Machine-learning estimates, not calculations

| Crystal | Symmetry | Case | Functional | Remark | Result |
|---|---|---|---|---|---|
| hexagonal boron nitride | - | gallium-on-boron substitution complexed with an antimony-on-boron substitution | ML-estimated HSE06 | shallow levels aren't counted | transition level above valence band (0/-1) 4.73 eV |
| silicon-I | - | oxygen interstitial complexed with a vanadium interstitial | surrogate HSE06 | - | binding energy (positive if they attract) (Fermi level at mid-gap) 0.79 eV |
| rutile titanium dioxide | - | chlorine-on-oxygen substitution complexed with a chlorine-on-oxygen substitution | surrogate HSE06 | - | binding energy (positive if they attract) (between neutral defects) 0.03 eV |
| Si2N2O | Cmc21 | Sc on Si's site next to a vacancy of Si | ML-HSE06 | shallow levels aren't counted | transition level above valence band (0/-1) 2.12 eV |